These calculated values have been blurred a little, so none is exact.

The approximate r2SCAN result for the 3D migration energy Em (upper bound) of P diffusing interstitially in ordered ferroelectric Hf0.5Zr0.5O2 (net charge +5) (remark: r2SCAN's barrier changed by -0.33 eV from the smaller supercell to the larger, so it may not be converged in the cell's size) is 3.3 eV.
The 3D migration energy Em (upper bound) for Co migration by the interstitial mechanism in InGaAs2 (P-4m2, ordered zinc-blende, charge +1, unpaired electrons: 2) (remark: The search reached its limit of time before it had tried every likely hop, so a lower path is likelier than usual), according to approximate r2SCAN, is about 0.62 eV.
Applied to C diffusing interstitially in hexagonal boron nitride (net charge 0, unpaired electrons: 2), approximate r2SCAN gives the 3D migration energy Em (upper bound) as about 2.56 eV.
The approximate r2SCAN data give the upper limit of the migration energy within the (0 0 1) plane for Ga diffusing interstitially in θ-aluminium oxide (singly positive) as 2.5 eV.
For a system consisting of Pt diffusing interstitially in ordered ferroelectric Hf0.5Zr0.5O2 (doubly positive), the approximate r2SCAN upper limit of the migration energy within the (0 1 0) plane is about 2.36 eV.
For Mn diffusing interstitially in θ-aluminium oxide (doubly positive, unpaired electrons: 5), the upper limit of the migration energy within the (2 0 -1) plane at the approximate r2SCAN level of theory is 1.48 eV.
The approximate r2SCAN prediction for the 3D migration energy Em (upper bound) of F diffusing interstitially in wurtzite beryllia (singly negative) is about 1.13 eV.
The approximate r2SCAN number for the 3D migration energy Em (upper bound) of diffusion of the Sn(Si)-Vac(Si) complex in 4H-silicon carbide (doubly negative, unpaired electrons: 2) is about 4.18 eV.
The table lists the approximate r2SCAN upper limit of the migration energy within the (2 0 -1) plane for Pt diffusing interstitially in θ-aluminium oxide (doubly positive) as about 2.45 eV.
Next is As diffusing interstitially in rutile germanium oxide (triply positive), where approximate r2SCAN puts the 3D migration energy Em (upper bound) at about 1.68 eV.
